Estimated by a model fitted to DFT

We ran surrogate r2SCAN+rVV10 on P63/mmc Zr(10-10) on P6/mmm FeSn(10-10) and found that its work of separation per unit area is 3.22 J/m2.

When tetragonal W<sub>2</sub>B(211) on top of cubic VN(100) is calculated with surrogate r2SCAN+rVV10, the work of separation per unit area is 2.94 J/m2.

We ran surrogate r2SCAN+rVV10 on the K-terminated KMgF<sub>3</sub>(001)/CuZn(110) interface (remark: this method failed a lab check: a work of adhesion's change between two substrates) and found that its interface separation energy is 0.28 J/m2.

We ran surrogate r2SCAN+rVV10 on β-BeO<sub>2</sub>H<sub>2</sub>(001) on top of cubic InSb(100) and found that its work of separation per unit area is 0.46 J/m2.

When monoclinic ZnSiO<sub>3</sub>(110) on top of orthorhombic Sr<sub>3</sub>GeO(010) is calculated with surrogate r2SCAN+rVV10, the work of separation per unit area is 1.16 J/m2.

We ran surrogate r2SCAN+rVV10 on Pm-3m TbZn(100) on Fm-3m Al(100) and found that its work of separation per unit area is 2.48 J/m2.

We ran surrogate r2SCAN+rVV10 on the Ti-terminated CaTiO<sub>3</sub>(010)/NiAl(110) interface (remark: this method failed a lab check: a work of adhesion's change between two substrates) and found that its interface separation energy is 1.11 J/m2.

We ran surrogate r2SCAN+rVV10 on Fm-3m TiC(100) on Cmcm ZrGe2(010) and found that its work of separation per unit area is 2.3 J/m2.